compound & space group & system & method & remark & result \\
\hline
Zr₄Au₂C₃ & R3̄m, #166 & - & ML-DFT (r2SCAN) & - & formation enthalpy -0.8 eV atom⁻¹ \\
Li₃YSe₃ & R3̄, #148 & (011̄2) surface plane & ML-DFT (r2SCAN) & - & ionization potential (IP) 5.4 eV \\
amorphous Y58Co24Si18 oxide & - & - & ML-DFT (r2SCAN) & a learned potential made the glass & estimated electronic gap counting tail states 3.4 eV \\
GaS(0001) (P6₃/mmc)/ErNiSb(110) (F4̄3m), fit 2 & - & - & ML-r2SCAN+rVV10 with HSE06 band edges & 4f levels left out & E_v(GaS) - E_v(ErNiSb) -1.8 eV \\
Hg₁₁Ge₂Te₁₁ & Pmm2, #25 & - & ML-r2SCAN+rVV10 & - & estimated band gap E_g 0.0 eV \\
Ta3W4C3 & P-3m1 & - & ML-DFT (r2SCAN) & - & modulus of elasticity in shear 169 GPa \\
B solute in Mo at 700 K & - & - & ML-DFT (r2SCAN) & - & Gibbs energy of GB segregation -2.9 eV \\
P-3m1 Mg3Sb2(0001) on Fd-3m C(100) & - & - & ML-r2SCAN+rVV10 with HSE06 band edges & - & E_v(Mg₃Sb₂) - E_v(C) 0.7 eV \\